Estimated by a model fitted to DFT

Compound & System & Functional & Remark & Transition level above valence band (+1/0) [eV] \\
\hline
4H-SiC & interstitial N atom as a nearest neighbour of a single B atom replacing Si & surrogate HSE06 & shallow levels aren't counted & 0.85 \\